Approximate values from a learned model for materials that may not exist (not first-principles results)

Within ML-r²SCAN+rVV10, a-Si72N15H13 (density 2.344 g/cm³) (remark: a learned potential made the glass) is found to have a Young's modulus of 115 GPa.
Within ML-r²SCAN+rVV10, amorphous 65ZnO·35SiO2 (remark: a learned potential made the glass) is found to have a formation energy of -2.19 eV/atom.
Within ML-BEEF-vdW, on RPBE's structures, the CsCl-type AlFe (110) surface is found to have an adsorption energy of H by BEEF-vdW of -0.22 eV.
Within ML-r²SCAN with HSE06's shift, a-Si0.58Al0.42O0.99N0.533 (remark: a learned potential made the glass; this method failed a lab check) is found to have an estimated Tauc gap of 5.38 eV.
The Co–La exchange defect in CoLa2Sb3 (P2_1/m) (charge: 0) was studied in ML-r²SCAN+rVV10, where its energy to exchange two nearby atoms equals 3.71 eV.
amorphous Zr52Hf28Al20 oxide was studied in ML-r²SCAN with HSE06's shift (remark: a learned potential made the glass; this method failed a lab check), where its estimated Tauc gap equals 5.26 eV.
FO4PaTi (C2/m) was studied in ML-DFT (r2SCAN), where its mean electron mass equals 7.8 m_e.
AuSi7O16 (C2) was studied in ML-r²SCAN, quasi-harmonic to first order, where its mean linear thermal expansion at 300 K by r2SCAN equals 7.0 10⁻⁶/K.
C10H15LiO2S (P3) was studied in ML-DFT (r2SCAN), where its static permittivity equals 3.62.
Within ML-r²SCAN+rVV10 with HSE06 band edges, Te vacancy in Ag2In2TeSe3 (C2) (in the growth that favours it most) (remark: further charges may be stable) is found to have a formation energy with Fermi level in mid gap of 1.79 eV.
Y4Ni2Ag3Pd2Au3 (R3) was studied in ML-DFT (r2SCAN), where its energy of formation equals -0.57 eV/atom.
AgCa2F8Zn (P-1) (at T = 300 K) was studied in ML-DFT (r2SCAN), where its isotopically pure lattice thermal conductivity equals 2.70 W/(m K).
Within ML-hybrid DFT (HSE06), interstitial F in AlCaF5 (Immm) (remark: further charges may be stable) is found to have a transition level above valence band (0/-1) of 2.41 eV.
Within ML-r²SCAN+rVV10, amorphous In74Ga20Sn6 oxide (remark: a learned potential made the glass) is found to have a formation energy of -1.82 eV/atom.
MnS4Zn3 (Cm) was studied in ML-DFT (r2SCAN), where its mean lattice thermal conductivity with one isotope of each element at 300 K by the Boltzmann equation in r2SCAN equals 21.6 W/(m K).
Within ML-r²SCAN with HSE06's shift, amorphous Ge38Te29Se33 (remark: a learned potential made the glass; this method failed a lab check) is found to have an estimated Tauc gap of 0.77 eV.